Surrogate-model predictions for materials that may not exist (not first-principles results)

ML-r²SCAN gives SrIn10O16 in R3m, rhombohedral a r2SCAN-BTE orientationally averaged lattice thermal conductivity at room temperature in the isotopically pure limit of 3.3 W/(m·K).
ML-r²SCAN gives Ag2GaAl2 in R-3m, rhombohedral an estimated energy band gap of 0.00 eV.
ML-r2SCAN with HSE06's shift gives Zr0.68Hf0.18La0.14OxNy glass (N/(N+O) = 0.27) (remark: a learned potential made the glass; this method failed a lab check) an estimated optical band gap (Tauc) of 3.49 eV.
ML-r2SCAN+rVV10 gives amorphous Si51B35La8Ca6 oxide (remark: a learned potential made the glass) a material density of 2.60 g/cm^3.
ML-r²SCAN gives YCu2As2 in I4/mmm a rigidity modulus of 26.1 GPa.
ML-r²SCAN gives a (001)-oriented surface of AgInGa in Fmmm, orthorhombic a workfunction of 4.16 eV.
ML-r2SCAN+rVV10 gives SrSn2As2(0001) deposited on MgGeN2(010) (remark: this method failed a lab check) a work of separation of 0.61 J/m2.
ML-r2SCAN+rVV10 gives LiF(100) deposited on Sb2Te3(0001) (remark: this method failed a lab check) a work of separation of 0.23 J/m2.
ML-HSE06 + spin-orbit coupling gives a GaAs0.125P0.625Sb0.25/Al0.6875Ga0.3125As heterostructure grown on In0.25Ga0.75As(001) (remark: this method failed a lab check) a ΔEv (GaAs0.125P0.625Sb0.25 relative to Al0.6875Ga0.3125As) of 0.48 eV.
ML-r²SCAN gives a (1-11)-oriented surface of Li3Ga(BO3)2 in P-1, triclinic an ionization energy of 6.07 eV.
ML-r²SCAN gives amorphous Hf35Al30Zn24Zr11 oxide (remark: a learned potential made the glass) an ε(0) of 15.5.
ML-r2SCAN+rVV10 gives ML MoSSe (S side down) on a Ti(0001) electrode an ideal work of separation (unrelaxed) of 3.07 J/m2.